# Surrogate-model predictions for possibly hypothetical materials (not first-principles results)

an ML model of a dielectric-dependent hybrid + SOC run on BaHf0.25Sn0.75O3/LaAl0.5Sc0.5O3 on BaTiO3(001) (remark: this method failed a lab check) finished: CBO (LaAl0.5Sc0.5O3 relative to BaHf0.25Sn0.75O3) = 2.01 eV
ML-r2SCAN with HSE06 band edges run on YNbO4 in I41/a, #88, N-on-O substitution (remark: further charges may be stable) finished: ε(+/0) − E_v = 1.95 eV
ML-r2SCAN+rVV10 with HSE06 band edges run on Pnma NiSi(011) on Fm-3m CaO(100) (remark: this method failed a lab check) finished: n-type Schottky barrier = 1.56 eV
an ML model of the study of adsorption in HSE06 (starting from r2SCAN's structures) run on Cu3AsSe4 in I-42m, #121, (110) surface finished: hybrid-DFT (HSE06) adsorption energy for *H = -0.19 eV
ML-DFT (r2SCAN) run on a-ZrO2 with a CrRu overlayer, with 4.5 O/nm² at the interface (remark: a learned potential made the glass) finished: unrelaxed interfacial separation energy per unit area = 2.79 J m-2
ML-r2SCAN+rVV10 with HSE06 band edges run on orthorhombic AlGaN2(010) [wurtzite (10-10)] deposited on orthorhombic CaSO4(010) finished: VBO (AlGaN2 relative to CaSO4) = 2.15 eV
ML-DFT (r2SCAN) run on Ti2InC in R3m, #160 finished: shear modulus G = 104 GPa
ML-DFT (r2SCAN) run on amorphous Fe82Si10B8 (remark: a learned potential made the glass) finished: formation energy E_f = 0.01 eV atom⁻¹